| Formula | Symmetry | Theory | E_CB2 − E_CB1 [eV] |
|---|---|---|---|
| C34H35N3O2 | P1 | ML-r2SCAN+rVV10 | 0.18 |
| Li2Nb2SeS3 | P3m1 | ML-r²SCAN | 0.53 |
| CsCuMgS2 | P2/c | ML-r²SCAN | 0.27 |
| Cs₂SrAs₂O₆ | C2/m | ML-r²SCAN | 0.87 |
| Rb3CuSe2 | R-3c | ML-r2SCAN+rVV10 | 1.23 |
| Ra₂LuPaO₆ | Fm3̄m | ML-r²SCAN | 0.19 |
| Cs₁₈RbNaCa₇Be₇Bi₁₆ | P1 | ML-r2SCAN+rVV10 | 0.24 |
| Sr₂CaS₃ | Immm | ML-r2SCAN+rVV10 | 0.77 |
| C₃₂H₃₂Sn₂O₂ | P1̄ | ML-r2SCAN+rVV10 | 0.05 |
| Rb4Mn3Tl3I5Cl8 | C2/m | ML-r2SCAN+rVV10 | 0.30 |
| C₃H₁₁I₃InNSi | P2₁/c | ML-r2SCAN+rVV10 | 0.03 |
| SrZrSe₄ | C2/c | ML-r2SCAN+rVV10 | 0.21 |